Estimated by a model fitted to DFT

Within estimated HSE06, a complex of barium at a gallium site and calcium in place of one gallium atom in wurtzite GaN in P63mc is found to have a defect-pair binding energy for Ba_Ga(0) + Ca_Ga(-1) → Ba_Ga–Ca_Ga(-1) of 0.31 eV.

Within ML-estimated HSE06, a complex of a beryllium atom occupying a carbon site and substitutional phosphorus on the silicon sublattice in zinc-blende SiC is found to have an equilibrium binding energy at the conduction band's bottom of 1.97 eV.

Within ML-estimated HSE06, a single Ti atom replacing Ga adjacent to N occupying one As site in zinc-blende GaAs is found to have a binding energy for all-neutral constituents of 0.32 eV.

A complex of a C atom occupying a Be site and interstitial N in wurtzite BeO was studied in estimated HSE06, where its pair binding energy at total charge -3 equals 2.85 eV.

Within surrogate HSE06, the Al_Zr-P_Hf pair in Hf0.5Zr0.5O2 in hafnia's polar orthorhombic form, with Hf and Zr in alternate (001) planes is found to have a neutral complex dissociation energy of 4.08 eV.

The Al_Si-Au_Si complex in diamond cubic Si was studied in ML-HSE06, where its neutral-state association energy equals 1.33 eV.

Within surrogate HSE06, a nearest-neighbor pair of Hf substituting for Zr and Ca at a Zr site in monoclinic ZrO2 in P21/c is found to have a binding energy (positive if they attract) (between neutral defects) of 0.02 eV.

Within surrogate HSE06, Al on Hf's site next to Sr on Hf's site in o-HfO2 in Pca21 is found to have a binding energy of the complex formed via Al_Hf(-1) + Sr_Hf(-2) → Al_Hf–Sr_Hf(-3) of 0.11 eV.